Neural-network predictions (not calculations).

Calculations on the (0001) surface of ScTiMnAl3 (R3m) with ML-r²SCAN yield a specific surface energy of 1.7 J/m².

With ML-PBEsol, we obtain for OsMn (0001) (P3) a specific surface energy of 3.1 J/m².

Calculations on SF4 (110) (Fdd2) with ML-r²SCAN+rVV10 yield a specific surface energy of 0.1 J/m².

With ML-r²SCAN+rVV10, we obtain for Hg4ZnBe3S8 (011) (Pc) a specific surface energy of 0.5 J/m².

With ML-r²SCAN+rVV10, we obtain for K4Sr2Mg5Si2S13 (010) (Pc) a specific surface energy of 0.6 J/m².

Calculations on the (10-10) surface of Zr4Te8F (P3m1) with ML-r²SCAN yield a specific surface energy of 0.3 J/m².

With ML-r²SCAN, we obtain for ErCu4Ge (02-21) (R3m) a specific surface energy of 1.5 J/m².

With ML-r²SCAN, we obtain for the (110) surface of Tl2SnSe3 (P21/c) a specific surface energy of 0.1 J/m².